Calculated results with some random noise added

β-Ga2O3, Hf in place of one Ga atom next to a vacant Ga site by approximate HSE06 (remark: Hf_Ga–v_Ga can rearrange into a lower defect; v_Ga can rearrange into a lower defect) -> reaction energy gain for Hf_Ga(+1) + v_Ga(-3) → Hf_Ga–v_Ga(-2) 1.09 eV
silicon, Pt_Si-Na_i complex by approximate HSE06 -> binding energy when E_F lies at the valence band's top -0.1 eV
monoclinic ZrO2, C on O's site next to Nb on Zr's site by approximate HSE06 (remark: C_O–Nb_Zr(+7) may not be converged; the host may rearrange around C_O–Nb_Zr(+5); C_O–Nb_Zr(+5) may not be converged) -> +7/+5 charge-state transition energy above the VBM 2.26 eV
α-Al2O3, Hf substituting for Al paired with the O_i defect at nearest-neighbour distance by approximate HSE06 (remark: the host may rearrange around Hf_Al–O_i(-2)) -> fixed-charge binding energy for Hf_Al(0) + O_i(-2) → Hf_Al–O_i(-2) 1.48 eV
SiO2 [P3221], Ar on interstitial sites carrying total charge 0, α-quartz by approximate HSE06 -> rate-limiting migration barrier (along [0 0 1]) 0.16 eV
α-GaN, first-neighbour pair formed by one H atom in an interstitial position and Sn at a site normally held by Ga by approximate HSE06 -> energy gain upon Sn_Ga(+1) + H_i(-1) → Sn_Ga–H_i(0) 1.51 eV
monoclinic HfO2 [P21/c], titanium replacing a hafnium atom beside magnesium replacing a hafnium atom by approximate HSE06 -> charge transition level (-2/-3) below the conduction band minimum 1.19 eV
wurtzite AlN [P63mc], Ca on Al's site next to Y on Al's site by approximate HSE06 -> binding energy associated with Ca_Al(-1) + Y_Al(0) → Ca_Al–Y_Al(-1) -0.4 eV
tetragonal SrTiO3, aluminum at a titanium site next to interstitial hydrogen by approximate HSE06 (remark: sensitive to the host's soft mode; the perfect host can distort, which the reference lacks) -> E_C − ε(+1/0) 2.97 eV
4H-SiC, Si replacing a C atom paired with Si substituting for C by approximate HSE06 -> binding energy of the 0 complex 0.25 eV
GaAs [F-43m], -2 state of Si_Ga–V_Ga pair, zinc-blende by approximate r2SCAN -> long-range migration barrier (in all three dimensions) 2.59 eV
B1 MgO, complex of the Li-on-Mg substitution and one N atom in place of a host O atom at nearest-neighbour separation by approximate HSE06 -> reaction energy gain for Li_Mg(-1) + N_O(-1) → Li_Mg–N_O(-2) -0.75 eV
2H-WSe2 [P63/mmc], first-neighbour pair formed by the Se vacancy and Re occupying one W site by approximate HSE06 (remark: the donor level of Re_W is probably too deep) -> energy lowering upon pairing, Re_W(0) + v_Se(0) → Re_W–v_Se(0) 0.68 eV
zinc-blende GaP, interstitial Br atom in charge state +1 by approximate HSE06 -> migration enthalpy (in all three dimensions) 1.2 eV
BN [F-43m], Mg on B's site next to interstitial H by approximate HSE06 -> charge-conserving binding energy for Mg_B(-1) + H_i(-1) → Mg_B–H_i(-2) 0.61 eV
ZrSiO4 [I41/amd], interstitial He diffusion, zircon-type, charge 0 by approximate r2SCAN -> diffusion barrier (along [0 0 1]) 0.14 eV
MoS2, interstitial Ta with charge 0, bulk 2H, unpaired electrons: 5 by approximate r2SCAN (remark: In r2SCAN a form with the displaced host atom further from the guest, or the host further rearranged, lies up to 0.6 eV below the lowest compact form; If the spin changes on the way, to 1 unpaired electrons, the barrier in r2SCAN could be as low as 1.76 eV; If the spin changes on the way, to 3 unpaired electrons, the barrier in r2SCAN could be as low as 1.78 eV) -> long-range migration barrier (within the (0 0 1) plane) 2.71 eV
HfSiO4 [I41/amd], Zr migration by the interstitial mechanism, zircon-type, charge +4 by approximate r2SCAN -> activation energy for migration (along [0 0 1]) 1.04 eV
InGaZnO4 [P2/m], Al on Zn's site next to a vacancy of Ga, an ordered alloy by approximate HSE06 (remark: the host may rearrange around Al_Zn–v_Ga(+1); Al_Zn–v_Ga(-2) can rearrange into a lower defect; Al_Zn–v_Ga can rearrange into a lower defect) -> +1/-2 level relative to the VBM 1.81 eV
HfZrO4 [Pc], single Al atom replacing Hf and an empty O lattice site on neighbouring sites, an ordered alloy by approximate HSE06 -> binding energy for Al_Hf(0) + v_O(+2) → Al_Hf–v_O(+2) 0.61 eV
SiGe, ordered as zinc blende (the real alloy is random), gallium at a silicon site next to a F_i interstitial by approximate HSE06 (remark: Ga_Si–F_i can rearrange into a lower defect; F_i can rearrange into a lower defect) -> Fermi-level-dependent binding energy at the conduction band's bottom -0.85 eV
diamond, complex of substitutional Al on the C sublattice and a C atom at an interstitial site by approximate HSE06 (remark: the host may rearrange around Al_C–C_i(-3)) -> ε(-2/-3) referenced to the valence band edge 4.51 eV
bixbyite Y2O3, Si_Y-Si_Y complex by approximate HSE06 (remark: the host may rearrange around Si_Y–Si_Y(-2); some electrons of Si_Y(-2) may be the host's own) -> binding energy for E_F pinned at the conduction band's bottom 0.57 eV
rutile GeO2, As_Ge-As_Ge pair by approximate HSE06 (remark: at or just beyond a band edge in HSE06) -> 0/-2 level relative to the VBM 4.18 eV
ZnTe [F-43m], O atom at an interstitial site, q = 0, zinc-blende by approximate r2SCAN -> energy barrier for diffusion (excluding formation) (in all three dimensions) 1.02 eV
wurtzite ZnO, nearest-neighbor pair of a copper atom occupying a zinc site and aluminum at a zinc site by approximate HSE06 -> thermodynamic +1/0 level above the valence band 2.59 eV
In2O3 [Ia-3], Ca(i)(+2), bixbyite by approximate r2SCAN -> migration barrier (in all three dimensions) 1.12 eV
2H-WS2, complex of substitutional Re on the W sublattice and a missing W atom by approximate HSE06 (remark: the donor level of Re_W is probably too deep) -> binding energy (positive if they attract) (between neutral defects) 1.89 eV
Cu2O [Pn-3m], complex of N in place of one O atom and the Cu vacancy by approximate HSE06 -> energy lowering upon pairing, N_O(0) + v_Cu(-1) → N_O–v_Cu(-1) -0.15 eV
CaF2 [Fm-3m], interstitial Li atoms, q = +1, fluorite-type by approximate HSE06 -> diffusion barrier (in all three dimensions) 0.66 eV
zinc-blende BAs, nearest-neighbour pair of Be on the B sublattice and C at a site normally held by As by approximate HSE06 (remark: Be_B–C_As(0) may not be converged) -> binding energy (positive if they attract) (Be_B(-1) + C_As(-1) + 2 h⁺ → Be_B–C_As(0)) 0.3 eV